Estimates for ideal, clean interfaces

formula, theory, remark, result
hexagonal tungsten diboride (101̄2)/cubic YZn (110) stack, ML-predicted r²SCAN+rVV10, -, work of interfacial separation 3.44 J/m^2
orthorhombic LaAsTe (001)/cubic barium fluoride (111) stack, ML-predicted r²SCAN+rVV10, -, work of interfacial separation 0.75 J/m^2
orthorhombic germanium monosulfide (100)/orthorhombic zinc monoarsenide (001) stack, ML-predicted r²SCAN+rVV10, -, work of interfacial separation 0.4 J/m^2
Fm-3m InTe(111) on P63/mmc InGaO3(0001), ML-predicted r²SCAN+rVV10, this method failed a lab check: work of separation, work of interfacial separation 1.19 J/m^2
tetragonal titanium hydride (101)/rhombohedral SnSb₂Te₄ (0001) stack, ML-predicted r²SCAN+rVV10, this method failed a lab check: work of separation, work of interfacial separation 0.64 J/m^2
tetragonal TaMoN (001)/cubic YZn (100) stack, ML-predicted r²SCAN+rVV10, -, work of interfacial separation 2.72 J/m^2
orthorhombic TlAgTe (001)/trigonal hafnium disulfide (0001) stack, ML-predicted r²SCAN+rVV10, -, work of interfacial separation 0.27 J/m^2
gold (001)/zirconium nitride (110) interface, ML-predicted r²SCAN+rVV10, "this method has passed no lab check, and failed one on pairs that react", work of separation (WoS) 2.74 J/m^2